Output of a DFT surrogate for real and hypothetical materials (not calculations):

## Li$_{2}$NiIrZn$_{6}$ (R-3m, No. 166)
ML-DFT-r2SCAN results
CIELAB lightness L*: 79

## Y5Zn50Si4Pd6 (Cm)
ML-DFT-r2SCAN results
CIELAB lightness L*: 83

## Co3Ga (P4/mbm)
ML-DFT-r2SCAN results
CIELAB lightness L*: 81

## Y$_{3}$InAg$_{2}$ (P4/mmm, No. 123)
ML-DFT-r2SCAN results
CIELAB lightness L*: 76